Estimates, from a fitted model

For each compound: ML-estimated room-temperature thermal conductivity [W/(cm K)]; ML-estimated volume per atom [Å³]; ML-estimated highest optical phonon frequency [cm⁻¹]
TiGe1.94Al0.06 0.231, 16.02, 317
tetragonal LiY0.78Lu0.22F4 (I41/a) 0.0466, 11.89, 480
H2O2Sr 0.081, 11.96, 3942
BaMgTe5Y2 0.0077, 32.8, 240
tetragonal BiMg2Sb (I-42d) 0.0288, 28.5, 229
Cu3NbS1.3Li2.7 0.143, 14.11, 472
Ti0.7Hf0.3N0.98 0.438, 10.28, 608
Lu2O7Te2 0.0182, 14.42, 761
IO 0.0223, 23.6, 657
NdHfSb 0.085, 25.8, 173
Mn4SeO3 0.0354, 13.77, 428
CsO8P2Ta 0.0256, 16.32, 1250
ZnGeP0.8As1.2 0.075, 21.4, 368
rhombohedral Cs3ISe (R3) 0.0051, 47.4, 111
Ce(SO3)F 0.0213, 14.13, 1034
CrO2Pb 0.274, 13.92, 581